Machine-learning estimates, not calculations

Task: estimate the ML-predicted DFT-HSE06 result for the calcium–sodium complex (Ca_Hf–Na_Hf) in baddeleyite-type hafnium oxide.
Answer: Eb (Fermi energy at the conduction band edge, isolated defects minus complex) -1.16 eV